Read every value below as a machine-learned estimate of what the stated method would give, not as a calculation or measurement. Some random noise has been added.

ML-predicted r2SCAN predicts the segregation energy (energy change on moving the dopant from inside the semiconductor to its most stable interface site) for Nb at an interstitial site at the Si(111) face beneath a layer of YGe (remark: an idealized interface) to be -1.24 eV.
Property: best-site segregation energy (interface minus semiconductor interior); system: the Mo_i defect sitting between the VGe2 film and the Si(111) surface (remark: an idealized interface); ML-predicted r2SCAN value: -2.33 eV.
For a system consisting of one H atom in an interstitial position at an interface site in the amorphous Sc0.6La0.4O1.5/Si(001) stack (remark: an idealized interface; a learned potential made the glass), the ML-predicted r2SCAN interface segregation energy (referenced to the dopant inside the semiconductor, negative if the best interface site attracts it) is -1.43 eV.
Based on ML-predicted r2SCAN, the segregation energy for Hf at an interstitial site at the interface of LaGe on Ge(110) (remark: an idealized interface) is estimated at about -3.1 eV.
